Estimates, from a fitted model

Columns: ML-estimated shear wave velocity [km/s]; ML-estimated formation energy [eV atom⁻¹]
Bi2GeSe4 (space group R-3m, No. 166) 1.8 -0.34
CdPd2Sb2Ti 2.0 -0.57
Fe2GeV 3.4 -0.25
BrCl 1.3 -0.12
LuNi 1.8 -0.44
Ag2Se0.91S0.09 1.2 -0.12
AgBaCo2P2Sb 2.6 -0.56
Ba0.96Ca0.04F2 2.3 -4.19